Crystal; Symmetry; Case; Method; Remark; Result
amorphous Ta82In9Zr9 oxide; -; -; ML-r2SCAN+rVV10; a learned potential made the glass; elastic modulus (E) 96 GPa
intermetallic Mo2CrFe3; #1; -; ML-r²SCAN; -; ωp 2.08 eV
W3NiC3; Cmcm; (130) surface; an ML model of the study of adsorption in HSE06+D4 (starting from r2SCAN's structures); -; adsorption energy of hydrogen from HSE06 with the D4 dispersion correction -0.87 eV
AgBI4; #112; (1 0 1) surface plane, from the bulk band edges; ML-HSE06; -; IP 6.51 eV
La2IrGa7; P-4m2; -; ML-r²SCAN; -; ωp 3.45 eV
GeSe(100) (Pnma) with a PrMg(100) (Pm-3m) overlayer; -; -; ML-r2SCAN+rVV10; this method failed a lab check; ideal work of separation 2.35 J/m²
Zr2TiVZn; I4mm; -; ML-PBEsol; -; bulk modulus 118 GPa
IrNiBr4 bilayer; -; -; ML-r2SCAN+rVV10; this method failed a lab check; W_sep 0.239 J/m²
intermetallic Zr2Ni5Mo5; #71; (0 1 1) surface plane; ML-r2SCAN+rVV10; -; electron work function 4.17 eV
Cu2CdGeTe3S; Cm; Ir on Cu's site, in the growth that favours it most; ML-r2SCAN+rVV10 with HSE06 band edges; further charges may be stable; ΔHf (EF = E_VBM + Eg/2) 2.85 eV
strontium yttrium titanium nitride SrYTiN3; #15; -; ML-r²SCAN; -; estimated band-gap energy 1.80 eV
La3NIn2O9; #164; -; ML-HSE06; -; estimated band-gap energy 2.75 eV
lanthanum tungsten oxide La2W3O12; #60; -; ML-r²SCAN; -; r2SCAN high-frequency relative permittivity 2.74
Hf3N4; I-43d; C on N's site; ML-r2SCAN with HSE06 band edges; further charges may be stable; (1+/0) defect level above the top of the valence band 0.31 eV
PbSiSe3; C2/m; -; ML-HSE06; -; ε_inf 7.71
TaNb2Ag3P6O24; #2; (0 1 1) surface plane, from the bulk band edges; ML-r²SCAN; -; IP 7.47 eV
TiB2 contact to Cd2SeTe(110); -; -; ML-r²SCAN; -; interface energy E_int 2.06 J/m²
V2C(111)–Al3Sc(111) interface; -; -; ML-r2SCAN+rVV10; this method failed a lab check; ideal work of separation 3.05 J/m²
Re3Pb–a-SiO2 interface; -; -; ML-r²SCAN; a learned potential made the glass; work of separation W_sep without relaxation 0.07 J/m²
amorphous Si52Sr43Mg5 oxynitride with 27% N; -; -; ML-r²SCAN; a learned potential made the glass; energy of formation (E_form) -2.59 eV atom⁻¹
AlInN2(010) (Pmc2_1) [wurtzite (10-10)]/SnTe(100) (Fm-3m) heterointerface; -; -; ML-r2SCAN+rVV10 with HSE06 band edges; -; band offset VBM(film) − VBM(substrate) -2.22 eV
hafnium titanium oxide Hf4TiO4; #87; -; ML-PBEsol; -; shear modulus μ 110 GPa
GaAs/Al0.1875Ga0.8125As heterojunction on Al0.5625Ga0.4375As(110); -; -; ML-HSE06 + SOC; this method failed a lab check; band offset VBM(first layer) − VBM(second layer) 0.11 eV
Mg3Mn2Ni2; C2/m; -; ML-r²SCAN; -; estimated band-gap energy 0.00 eV